Compound & Symmetry & Theory & Result \\
\hline
Ti$_6$Mg$_2$N & Fm-3m & ML-r²SCAN & plasma frequency 1.92 eV \\
Pd6SiTe2 & I4mm & ML-HSE06 & predicted band gap 0.00 eV \\